SnB4S7 (space group No. 164) by ML-r2SCAN+rVV10 → hole mass 0.95 m_0
C12H16N2O12 (space group No. 2) by ML-r2SCAN+rVV10 → hole mass 10.7 m_0
Ag7In3Se8 (space group P-1) by ML-r2SCAN+rVV10 → hole mass 0.91 m_0
RaFeO2 (space group No. 123) by ML-r2SCAN+U → hole mass 1.48 m_0